A machine-learned model estimated all of the following values to approximate the stated functional; they are not calculations or measurements. Some random noise has been added.

Turning to the complex formed by Pt in an interstitial position and a Be vacancy in wurtzite beryllia (P6$_{3}$mc, hexagonal), the estimated HSE binding energy (positive if they attract) (between neutral defects) amounts to 11.4 eV.
Using estimated r²SCAN, we find that the relaxed work of separation (impurity left on the energetically preferred surface) for the cadmium(0001)/rhenium diboride (10-10) interface after the addition of manganese impurities at 1.2e15 cm⁻² (remark: not checked against measurements) is 2.7 J/m2.
Our estimated HSE estimate of the binding energy of the complex for neutral pair from neutral constituents (positive = bound) for the complex formed by a lanthanum atom occupying a scandium lattice site and an arsenic atom occupying an oxygen lattice site in C-type Sc2O3 is -0.08 eV.
The short answer is that the estimated r²SCAN relaxed work of separation (cost per unit area of detaching the film, with the impurity on the more favourable face) for ruthenium aluminide (110) on yttrium fluoride (111) with 3/4 ML of hydrogen trapped beneath the film (remark: not checked against measurements) is 0.2 J/m2.
If estimated HSE is used for Fe on Si's site next to interstitial Ru in zinc-blende SiGe (F-43m, an ordered alloy), the resulting association energy (neutral defects, > 0 is attractive) is 2.0 eV.
With estimated r²SCAN, the dopant segregation energy (positive if the dopant prefers the semiconductor interior to every interface site) for the Be_Si substitutional defect at the interface of SiGe(100) with an overlayer of ZrNi2Ga (remark: an idealized interface) is -1.2 eV.
In estimated HSE, the incremental interstitial binding energy associated with the complex formed when the Al_i defect joins a vacancy with four Be on neighbouring lattice sites in diamond-cubic Ge (remark: all defects neutral) is 3.0 eV.
The predicted binding energy (positive if they attract) (between neutral defects) for Cr on Si's site next to H on O's site in ZrSiO4 (I41/amd), using estimated HSE, is 0.68 eV.
If estimated r2SCAN+rVV10 is used for copper(001) bonded to tantalum disilicide (0001) with a sheet density of 7.6e14 hydrogen atoms per cm² in between (remark: this method has passed no lab check, and failed one on pairs that react), the resulting film-substrate work of separation (including relaxation, with the impurity remaining on the surface where it is more stable) is 2.6 J/m2.
According to estimated HSE, the binding energy (positive if they attract) (between neutral defects) for Sb on Ge's site next to interstitial Li in alpha-quartz GeO2 (P3121) equals 0.87 eV.
Question: For a complex of Co on the Ge site and Al on the Ge site (Co_{Ge}–Al_{Ge}) in zinc-blende Si0.5Ge0.5 (F-43m, #216, ordered alloy), what is the E_b for neutral defects (positive means attraction) in estimated HSE? Answer: 0.1 eV.
With estimated r²SCAN, the best-site segregation energy for an interface between europium disilicide and germanium(110) containing interstitial silver (remark: an idealized interface) is -2.3 eV.
Here the Eb for neutral defects (energy released on pairing) for the Ga_Ge–Sc_Ge complex in zinc-blende SiGe (F-43m, #216, ordered alloy) is given by estimated HSE as 0.4 eV.
Estimated r²SCAN puts the segregation energy (minimum dopant energy over interface sites minus its energy within the semiconductor) for substitutional sulfur where tungsten digermanide (MoSi2 type) meets silicon(110) (remark: an idealized interface) at -1.5 eV.
At the estimated HSE level, the defect-pair binding energy for the sodium-on-W substitution directly beside one selenium atom in place of a host S atom in single-layer tungsten disulfide (remark: all defects neutral) is 0.3 eV.
The estimated r²SCAN data give the dopant segregation energy for sulfur occupying one Si site at the silicon(100) face beneath a layer of scandium arsenide (rock salt) (remark: an idealized interface) as about -1.6 eV.
